# Neural-network predictions (not simulated directly)

| Formula | Theory | Remark | Electron barrier [eV] |
|---|---|---|---|
| MgPd(110) [Pm-3m] on top of GaP(100) [F-43m] | ML-r²SCAN+rVV10 with HSE06 band edges | this method failed a lab check | 1.4 |
| Ru(10-10) [P6_3/mmc] on top of NaI(100) [Fm-3m] | ML-r²SCAN+rVV10 with HSE06 band edges | this method failed a lab check | 1.5 |